Estimates, from a fitted model

Columns: ML-estimated linear thermal expansion coefficient [10⁻⁶/K]; ML-estimated ΔH_f [eV per atom]; ML-estimated highest Γ-point phonon frequency [cm⁻¹]
ScCo6O12, 9, -1.52, 709
C5ClLi3O9, 26, -1.62, 1763
Er-Bi compound Er5Bi3, 13, -0.84, 157
AgMo (Fm-3m), 10, 0.29, 233
Mg0.21Fe0.79O (magnesium iron oxide) (#225), 12, -1.82, 473
Zn3O4 (Fd-3m), 10, -1.49, 641
NaRu2Br7 (sodium ruthenium bromide), 25, -0.70, 286
AgMoP2SbZn, 10, -0.22, 397
Mo5P1.89B1.11, 7.4, -0.47, 577
Ca-Ce-Sn compound Ca2CeSn2, 16, -0.76, 200
Dy6Zr6CoP2O27, 7.5, -3.53, 924
Ge3Sn, 6.5, 0.02, 275
SmHoV2Se8 (samarium holmium vanadium selenide), 11, -1.22, 319
Ba3Ge2O7, 12, -2.74, 815
Ti2InO (titanium indium oxide), 12, -1.51, 471
B2CeGa2Os, 9, -0.57, 672